Estimates for ideal, clean interfaces

| crystal | method | remark | work of separation [J/m²] |
|---|---|---|---|
| CdP2(010) covered by FeAs2(010) | ML-r²SCAN+rVV10 | - | 0.6 |
| GdGaO3(100) covered by YNiSb(110) | ML-r²SCAN+rVV10 | - | 1.5 |
| Ti2Se(010) covered by Na(111) | ML-r²SCAN+rVV10 | - | 1 |
| SrS2(100) covered by TiSi2(111) [Fddd] | ML-r²SCAN+rVV10 | this method failed a lab check: work of separation | 1.5 |
| RbAlF4(001) covered by NbGe2(10-10) | ML-r²SCAN+rVV10 | this method failed a lab check: work of separation | 0.2 |
| AgBr(100) covered by SrRuO3(010) | ML-r²SCAN+rVV10 | this method failed a lab check: work of separation | 1.2 |
| Ti2O(01-11) covered by NbC(100) | ML-r²SCAN+rVV10 | - | 2.9 |
| K(111) covered by NdCd(100) | ML-r²SCAN+rVV10 | - | 0.8 |
| cubic CsPbBr3(100) covered by TlAsS2(001) | ML-r²SCAN+rVV10 | - | 0.4 |
| rhombohedral MoS2(0001) covered by CaAgAs(10-10) | ML-r²SCAN+rVV10 | - | 0.7 |
| LaRu2(100) covered by FePd(101) | ML-r²SCAN+rVV10 | - | 3.1 |
| Fm-3m K2Te(110) on F-43m NbFeSb(110) | ML-r²SCAN+rVV10 | - | 1 |
| Pm-3m HoTl(100) on Pnma BaCO3(001) | ML-r²SCAN+rVV10 | this method failed a lab check: work of separation | 1.3 |
| SrZn2As2(10-11) covered by SrN6(011) | ML-r²SCAN+rVV10 | - | 0.3 |
| Fm-3m Na2Se(110) on Pnma LaLuO3(100) | ML-r²SCAN+rVV10 | - | 0.8 |
| NiAl(110) covered by TiSi2(021) [Cmcm] | ML-r²SCAN+rVV10 | - | 2.6 |
| CaWO4(001) covered by InTe(111) | ML-r²SCAN+rVV10 | this method failed a lab check: work of separation | 0.4 |
| Mo(110) covered by IrSi(011) | ML-r²SCAN+rVV10 | - | 4.3 |
| CdBr2(0001) [4H polytype] covered by Na3Sb(0001) | ML-r²SCAN+rVV10 | - | 0.3 |
| I4/m Nb4N5(100) on P6/mmm CoSn(10-10) | ML-r²SCAN+rVV10 | - | 2 |
| RbTmS2(10-14) covered by MgPd(111) | ML-r²SCAN+rVV10 | this method failed a lab check: work of separation | 1.1 |
| Zr(0001)/NbB(010) interface | ML-r²SCAN+rVV10 | this method has passed no lab check, and failed one on pairs that react | 4.4 |
| Bi2Te2Se(0001) covered by Cr3C(010) | ML-r²SCAN+rVV10 | this method failed a lab check: work of separation | 2.3 |
| Ag2O(110) covered by YGe(010) | ML-r²SCAN+rVV10 | this method failed a lab check: work of separation | 3.8 |
| Tc(10-11) covered by PtGe2(010) | ML-r²SCAN+rVV10 | - | 3.6 |
| Al2TiO5(010) covered by SrPd5(0001) | ML-r²SCAN+rVV10 | this method failed a lab check: work of separation | 1.2 |
| P42/mnm RuO2(100) on Fm-3m ThGe(100) | ML-r²SCAN+rVV10 | - | 3 |
| TaIr3(100) covered by PdHg(111) | ML-r²SCAN+rVV10 | - | 3.8 |
| PdCu3(110) covered by NiAs(10-10) | ML-r²SCAN+rVV10 | - | 2.6 |
| GaBO3(10-14) covered by PdGa(100) | ML-r²SCAN+rVV10 | this method failed a lab check: work of separation | 0.7 |
| Li3Sb(110) covered by MgB2(10-11) | ML-r²SCAN+rVV10 | this method failed a lab check: work of separation | 1.1 |
| SrBi2O4(100) covered by Al(111) | ML-r²SCAN+rVV10 | this method failed a lab check: work of separation | 0.5 |